Estimated by a model fitted to DFT

C2/m Ta2Te3(20-1) on Fm-3m HfO2(110) by ML-predicted r2SCAN+rVV10 (remark: this method failed a lab check: work of separation) → work of separation 0.4 J m-2
P-3m1 SrMg2As2(0001) on Pnma La2TiO5(001) by ML-predicted r2SCAN+rVV10 → work of separation 1.5 J m-2
hexagonal Pm(0001) on top of tetragonal WB(112) by ML-predicted r2SCAN+rVV10 → work of separation 3.5 J m-2
P213 RhSi(110) on Pm-3m CsPbF3(110) by ML-predicted r2SCAN+rVV10 (remark: this method failed a lab check: work of separation) → work of separation 0.9 J m-2
Al(001)/C49-structured TiSi2(111) by ML-predicted r2SCAN+rVV10 (remark: this method has passed no lab check, and failed one on pairs that react) → work of separation 1.9 J m-2
cubic Laves phase YRh2(100) on top of tetragonal Y2BiO2(001) by ML-predicted r2SCAN+rVV10 → work of separation 2.9 J m-2
hexagonal MnBi(10-10) on top of hexagonal Pt2B(0001) by ML-predicted r2SCAN+rVV10 → work of separation 2.4 J m-2
CsCl-type TiTc(110) on top of NaCl-type LiI(100) by ML-predicted r2SCAN+rVV10 (remark: this method failed a lab check: work of separation) → work of separation 0.7 J m-2
P213 CoSi(110) on Im-3m Nb(100) by ML-predicted r2SCAN+rVV10 → work of separation 4.3 J m-2
tetragonal MoB(001) on top of wurtzite CuI(11-20) by ML-predicted r2SCAN+rVV10 (remark: this method failed a lab check: work of separation) → work of separation 1.1 J m-2
Pm-3m Ti3AlC(100) on R32 Ni3S2(10-11) by ML-predicted r2SCAN+rVV10 → work of separation 3.4 J m-2
trigonal Sb2Te(0001) on top of tetragonal NbAs(103) by ML-predicted r2SCAN+rVV10 → work of separation 0.9 J m-2
monoclinic Ga2Se3(010) on top of trigonal MgBr2(0001) by ML-predicted r2SCAN+rVV10 → work of separation 0.2 J m-2
hexagonal Co(0001) on top of L12 ScRh3(110) by ML-predicted r2SCAN+rVV10 → work of separation 3.8 J m-2
hexagonal WC(10-10) on top of hexagonal CuScO2(10-10) by ML-predicted r2SCAN+rVV10 (remark: this method failed a lab check: work of separation) → work of separation 1 J m-2
tetragonal NbRu(110) on top of rhombohedral MgB9N(10-11) by ML-predicted r2SCAN+rVV10 (remark: this method failed a lab check: work of separation) → work of separation 4.5 J m-2